Estimates from a network trained on simulations for materials that may not exist (not simulated directly)

We ran ML-HSE06 on interstitial H in Ag2In2Se3S [C2] (remark: further charges may be stable) and found that its (+1/0) CTL above the VBM is 1.1 eV.
When Al substituting for Zn in ordered Mg0.25Zn0.75Se [P-43m] is calculated with ML-r2SCAN with HSE06 band edges (remark: further charges may be stable), the (+1/0) CTL above the VBM is 2.6 eV.
We ran ML-HSE06 on F substituting for Se in ScSe2 [C2/m] (remark: further charges may be stable) and found that its (+1/0) CTL above the VBM is 0.8 eV.
We ran ML-DD-RSH-CAM on O vacancy in Li2GeO3 [Cmc21] (remark: further charges may be stable) and found that its (+1/0) CTL above the VBM is 3.9 eV.
When a Ga vacancy defect in MgGa2GeP4 [Pc] is calculated with ML-HSE06 (remark: further charges may be stable), the (+1/0) CTL above the VBM is 1.0 eV.
We ran ML-r2SCAN+rVV10 with HSE06 band edges on Si on Al's site in InAlSb2 [P-4m2] (remark: further charges may be stable) and found that its (+1/0) CTL above the VBM is 1.2 eV.
When a Cl vacancy defect in C10H14Na2Cl2N4Se2 [P21/m] is calculated with ML-DD-RSH-CAM (remark: further charges may be stable), the (+1/0) CTL above the VBM is 3.8 eV.
We ran ML-r2SCAN+rVV10 with HSE06 band edges on Sb substituting for Se in AgIn5Se8 [P-42m] (remark: further charges may be stable) and found that its (+1/0) CTL above the VBM is 0.4 eV.